Estimates, from a fitted model

ML-estimated heat of formation [eV/atom]:
tetragonal Co₃N₂ [I4/mmm] | 0.01
O₄PbTe | -1.2
CuLiO₂ | -1.3
cubic La₀.₉₇Sr₀.₀₃O [Fm3̄m] | -3.1
PtK₂ | -0.11
Ga0.8La1.2Se3 | -1.7
Re₃ZnMnO₁₂ | -1.8
ZrZn0.82Ga2.18 | -0.55
RbEr3I10 | -1.6
NiGa6 | -0.20
Bi₇O₁₂ | -1.2
Nb₃.₈Ge₀.₂ | -0.08
ReNa₂Cl₆ | -1.4
BrCaI₃Te | -1.0
Cs2PdO2 | -1.2
orthorhombic FeTbTe₃ [Pnma] | -0.9